Machine-learning estimates, not calculations

When a complex of Se replacing a Si atom and a K atom at an interstitial site in silicon is calculated with estimated HSE06, the neutral complex dissociation energy is 0.56 eV.
We ran ML-estimated HSE06 on a complex of a vacancy on the Ga site and a K interstitial in zinc-blende GaAs (F-43m) and found that its binding energy (positive if they attract) (Fermi level at the conduction band's bottom) is 1.6 eV.